Calculated results with some random noise added

When the C_Al-Zn_Al pair in α-Al2O3 is calculated with approximate HSE06, the fixed-charge binding energy for C_Al(-1) + Zn_Al(-1) → C_Al–Zn_Al(-2) is 0.07 eV.
We ran approximate HSE06 on a complex of Ca substituting for Hf and a S_O substitution in monoclinic HfO2 (remark: the host may rearrange around Ca_Hf(0)) and found that its binding energy in the neutral charge state is 2.82 eV.
We ran approximate HSE06 on an empty P lattice site with the Si_Ga substitutional defect as its nearest neighbour in 3C-GaP (remark: Si_Ga–v_P can rearrange into a lower defect; v_P can rearrange into a lower defect) and found that its charge-neutral pair binding energy is 1.43 eV.
We ran approximate HSE06 on In on Ga's site next to interstitial H in wurtzite GaN (P63mc) and found that its stabilization energy of the pair in In_Ga(0) + H_i(-1) → In_Ga–H_i(-1) is -0.15 eV.
We ran approximate HSE06 on the Ge_In-N_O complex in bixbyite In2O3 (Ia-3) (remark: the host may rearrange around Ge_In–N_O(+5); Ge_In–N_O(+5) may not be converged; N_O(+5) may not be converged) and found that its binding energy for E_F pinned at the host's own trapped hole's level is -1.01 eV.
We ran approximate HSE06 on Si on Ge's site next to a vacancy of Ge in diamond-cubic Ge (Fd-3m) and found that its fixed-charge binding energy for Si_Ge(0) + v_Ge(-1) → Si_Ge–v_Ge(-1) is -0.05 eV.
We ran approximate HSE06 on a H_i interstitial beside the O vacancy in hexagonal La2O3 (P-3m1) and found that its charge-conserving binding energy for v_O(+2) + H_i(+1) → v_O–H_i(+3) is -0.12 eV.
When the Al_Zn-Si_Ga complex in crystalline InGaZnO4, with Ga and Zn ordered in rows is calculated with approximate HSE06, the binding energy (Fermi level at the valence band's top) is -0.01 eV.
We ran approximate HSE06 on Cu at a site normally held by Zn next to one S atom in place of a host O atom in wurtzite ZnO (P63mc) (remark: Cu_Zn–S_O(+4) may not be converged; Cu_Zn–S_O can rearrange into a lower defect; the host may rearrange around S_O(+2)) and found that its reaction energy gain for Cu_Zn(+1) + S_O(+2) + h⁺ → Cu_Zn–S_O(+4) is 1.31 eV.
When the Mg_C-H_i complex in diamond is calculated with approximate HSE06, the association energy for Mg_C(0) + H_i(0) → Mg_C–H_i(0) is 3.65 eV.
When a complex of C on the O site and a N atom occupying an O site in α-quartz SiO2 is calculated with approximate HSE06 (remark: C_O–N_O(-1) has rearranged away from the named sites; C_O–N_O(-1) may not be converged), the charge-conserving binding energy for C_O(0) + N_O(-1) → C_O–N_O(-1) is 1.23 eV.
When the 1NN complex of one C atom in place of a host O atom with one Sn atom in place of a host Ga atom in beta-Ga2O3 is calculated with approximate HSE06, the binding energy, neutral complex from neutral partners is 1.09 eV.